Surrogate-model predictions for materials that may not exist (not calculations)

At the ML-r2SCAN+rVV10 level, phosphorus-selenium-sulfur glass (46 at.% P, 25 at.% Se and 29 at.% S) (remark: a learned potential made the glass) shows a Young's modulus (Y) of 14.7 GPa.
At the ML model of the study of a defect (r2SCAN, against HSE06's band edges) level, H on Se's site in AgCuHgSiSe4 (space group I-4) (remark: further charges may be stable) shows a defect formation energy E_f (E_F at midgap, most favorable chemical potentials) of 1.35 eV.
At the ML-r2SCAN+rVV10 level, niobium (100) grown on strontium titanate (100) (remark: this method failed a lab check) shows a work of separation per unit area of 2.69 J m-2.
According to ML-DFT (r2SCAN), RhSbZr (space group F4̄3m) has a K_0 of 149 GPa.